Rough figures, taken from calculations and perturbed at random

Task: estimate the approximate hybrid DFT (HSE06) result for a C–Zn defect pair (C_O–Zn_Al) in α-Al₂O₃ in R3̄c.
Answer: binding energy of the complex ((C_O-Zn_Al) (q = +1) from C_O (q = +2) + Zn_Al (q = -1), > 0 is attractive) 1.58 eV

Q: What does approximate hybrid DFT (HSE06) give for a C–Li defect pair (C_N–Li_Al) in wurtzite AlN (remark: C_N–Li_Al can rearrange into a lower defect)?
A: The binding energy of the complex (Fermi level at the conduction band minimum, > 0 is attractive) is -1.3 eV.

Task: estimate the approximate hybrid DFT (HSE06) result for a vacancy–H defect pair (v_Ga–Hᵢ) in wurtzite GaN.
Answer: binding energy of the complex ((v_Ga-Hᵢ) (q = -1) from v_Ga (q = -2) + Hᵢ (q = +1), > 0 is attractive) 4.16 eV

Q: What does approximate hybrid DFT (HSE06) give for a Mg–N defect pair (Mg_Hf–N_O) in ferroelectric orthorhombic HfO₂?
A: The binding energy of the complex ((Mg_Hf-N_O) (q = +2) from Mg_Hf (q = -1) + N_O (q = +3), > 0 is attractive) is 3.28 eV.

Task: estimate the approximate hybrid DFT (HSE06) result for a Na–vacancy defect pair (Na_Ca–v_Ca) in CaF₂ in Fm3̄m (remark: the host may rearrange around Na_Ca–v_Ca(-1); the host may rearrange around v_Ca(0)).
Answer: binding energy of the complex ((Na_Ca-v_Ca) (q = -1) from Na_Ca (q = -1) + v_Ca (q = 0), > 0 is attractive) 0.77 eV

Task: estimate the approximate hybrid DFT (HSE06) result for a Mg–vacancy defect pair (Mg_B–v_B) in h-BN in P6₃/mmc (remark: Mg_B–v_B(-3) may not be converged; Mg_B–v_B can rearrange into a lower defect; v_B can rearrange into a lower defect).
Answer: binding energy of the complex ((Mg_B-v_B) (q = -3) from Mg_B (q = -1) + v_B (q = -2), > 0 is attractive) 1 eV

Task: estimate the approximate hybrid DFT (HSE06) result for a Be–O defect pair (Be_C–O_C) in cubic diamond (C).
Answer: binding energy of the complex ((Be_C-O_C) (q = +1) from Be_C (q = 0) + O_C (q = +1), > 0 is attractive) 4.98 eV

Task: estimate the approximate hybrid DFT (HSE06) result for a C–H defect pair (C_O–Hᵢ) in cubic In₂O₃ (remark: the host may rearrange around C_O–H_i(+5); C_O–H_i(+5) may not be converged; the host may rearrange around C_O(+4)).
Answer: binding energy of the complex ((C_O-Hᵢ) (q = +5) from C_O (q = +4) + Hᵢ (q = +1), > 0 is attractive) -0.51 eV

Task: estimate the approximate hybrid DFT (HSE06) result for a Mg–vacancy defect pair (Mg_Ti–v_O) in tetragonal TiSrO₃ (remark: sensitive to the host's soft mode; the perfect host can distort, which the reference lacks).
Answer: binding energy of the complex (Fermi level in the middle of the gap, > 0 is attractive) 0.19 eV

Q: What does approximate hybrid DFT (HSE06) give for a Sr–Y defect pair (Sr_Hf–Y_Hf) in ordered Hf₀.₅Zr₀.₅O₂ in Pc (ordered mixed crystal)?
A: The binding energy of the complex (Fermi level in the middle of the gap, > 0 is attractive) is -0.46 eV.

Task: estimate the approximate hybrid DFT (HSE06) result for Ag on Cd's site next to P on Te's site in zinc-blende CdTe in F-43m.
Answer: binding energy of the complex (Fermi level at the conduction band minimum, > 0 is attractive) -0.84 eV

Task: estimate the approximate hybrid DFT (HSE06) result for a Ge–Zr defect pair (Ge_La–Zr_La) in hexagonal La₂O₃ in P3̄m1 (remark: the host may rearrange around Ge_La–Zr_La(+3)).
Answer: binding energy of the complex (Fermi level at the host's own trapped hole's level, > 0 is attractive) 0.64 eV

Task: estimate the approximate hybrid DFT (HSE06) result for an O–vacancy defect pair (O_Se–v_W) in 2H-WSe₂.
Answer: binding energy of the complex (neutral pair from neutral constituents, > 0 is attractive) 0.34 eV

Task: estimate the approximate hybrid DFT (HSE06) result for an In–Sn defect pair (In_Ge–Sn_Ge) in diamond-cubic Ge in Fd3̄m.
Answer: binding energy of the complex (Fermi level in the middle of the gap, > 0 is attractive) -0.1 eV

Task: estimate the approximate hybrid DFT (HSE06) result for a N–P defect pair (N_S–P_S) in 2H-MoS₂ in P6₃/mmc.
Answer: binding energy of the complex ((N_S-P_S) (q = 0) from N_S (q = 0) + P_S (q = -1) + h⁺, > 0 is attractive) 0.86 eV

Task: estimate the approximate hybrid DFT (HSE06) result for a F–Zr defect pair (F_O–Zr_Y) in cubic Y₂O₃.
Answer: binding energy of the complex ((F_O-Zr_Y) (q = +1) from F_O (q = 0) + Zr_Y (q = +1), > 0 is attractive) 0.28 eV